amorphous Ge–Si–Se (20 at.% Ge, 17 at.% Si and 63 at.% Se)
functional: ML-r²SCAN+D3
remark: a learned potential made the glass
formation energy: -0.29 eV/atom

amorphous Sb30S13Se27Te30
functional: ML-r²SCAN+D3
remark: a learned potential made the glass
formation energy: -0.08 eV/atom